Rough figures, taken from calculations and perturbed at random

Argon diffusing interstitially in α-quartz GeO2 [P3_121, no. 152] (neutral) was studied in approximate r²SCAN, where its migration barrier (along [0 0 1]) equals 0.23 eV.